Estimated by a model fitted to DFT

## Cmcm NiB(010) on C2/m Ga2O3(100)
ML-predicted r²SCAN+rVV10 results
remark: this method failed a lab check: work of separation
work of separation W_sep: 1.26 J m-2

## Pm-3m AuZn(100) on Pm-3m TaIr3(100)
ML-predicted r²SCAN+rVV10 results
work of separation W_sep: 4.39 J m-2

## ZrS(001) [P4/nmm]/TiN(100) [Fm-3m] interface
ML-predicted r²SCAN+rVV10 results
work of separation W_sep: 0.85 J m-2

## LaB6(111) [Pm-3m]/CaSnF6(11-20) [R-3] interface
ML-predicted r²SCAN+rVV10 results
remark: this method failed a lab check: work of separation
work of separation W_sep: 0.68 J m-2

## Y2BiO2(101) [I4/mmm]/BaAg5(10-10) [P6/mmm] interface
ML-predicted r²SCAN+rVV10 results
work of separation W_sep: 1.22 J m-2

## ScGe2(010) [Cmcm]/MgTi2O5(001) [Cmcm] interface
ML-predicted r²SCAN+rVV10 results
remark: this method failed a lab check: work of separation
work of separation W_sep: 1.56 J m-2

## Au(100) [Fm-3m]/C(0001) [P63/mmc] interface
ML-predicted r²SCAN+rVV10 results
work of separation W_sep: 0.49 J m-2

## Tb(10-10) [P63/mmc]/MgF2(101) [P42/mnm] interface
ML-predicted r²SCAN+rVV10 results
remark: this method failed a lab check: work of separation
work of separation W_sep: 0.79 J m-2

## Pb(100) [Fm-3m]/Na2Te(110) [Fm-3m] interface
ML-predicted r²SCAN+rVV10 results
remark: this method failed a lab check: work of separation
work of separation W_sep: 0.42 J m-2

## CrB4(101) [Pnnm]/ThOSe(001) [P4/nmm] interface
ML-predicted r²SCAN+rVV10 results
remark: this method failed a lab check: work of separation
work of separation W_sep: 1.06 J m-2

## Ni2In3(01-11) [P-3m1]/Te2SO7(010) [Pmn21] interface
ML-predicted r²SCAN+rVV10 results
remark: this method failed a lab check: work of separation
work of separation W_sep: 0.33 J m-2

## NdTe(100) [Fm-3m]/Ta(110) [Im-3m] interface
ML-predicted r²SCAN+rVV10 results
work of separation W_sep: 2.14 J m-2

## CuAu(101) [P4/mmm]/Pt(100) [Fm-3m] interface
ML-predicted r²SCAN+rVV10 results
work of separation W_sep: 3.5 J m-2

## WC(11-20) [P-6m2]/YMg(100) [Pm-3m] interface
ML-predicted r²SCAN+rVV10 results
work of separation W_sep: 3.36 J m-2

## CuMnAs(001) [P4/nmm]/WC(11-20) [P-6m2] interface
ML-predicted r²SCAN+rVV10 results
work of separation W_sep: 3.65 J m-2

## P21/c Pd7Se2(100) on Pm-3n Cr3Si(111)
ML-predicted r²SCAN+rVV10 results
work of separation W_sep: 4.06 J m-2

## Al(111) [Fm-3m]/BaTe(100) [Fm-3m] interface
ML-predicted r²SCAN+rVV10 results
remark: this method failed a lab check: work of separation
work of separation W_sep: 0.53 J m-2

## TaIr3(110) [Pm-3m]/CaSnO3(001) [Pnma] interface
ML-predicted r²SCAN+rVV10 results
remark: this method failed a lab check: work of separation
work of separation W_sep: 3.18 J m-2

## Pnma Ni2Ge(100) on Fm-3m Pt(111)
ML-predicted r²SCAN+rVV10 results
work of separation W_sep: 3.61 J m-2

## Nb3Au(100) [Pm-3n]/Au(111) [Fm-3m] interface
ML-predicted r²SCAN+rVV10 results
work of separation W_sep: 3.44 J m-2

## CoB(110) [Pnma]/AlB2(10-12) [P6/mmm] interface
ML-predicted r²SCAN+rVV10 results
work of separation W_sep: 4.08 J m-2

## NiTe2(0001) [P-3m1]/YPt3(111) [Pm-3m] interface
ML-predicted r²SCAN+rVV10 results
work of separation W_sep: 1.87 J m-2

## Cr2AlC(0001) [P63/mmc]/CrB(021) [Cmcm] interface
ML-predicted r²SCAN+rVV10 results
work of separation W_sep: 6.34 J m-2

## NbGa3(101) [I4/mmm]/Zr5Te4(110) [I4/m] interface
ML-predicted r²SCAN+rVV10 results
work of separation W_sep: 1.35 J m-2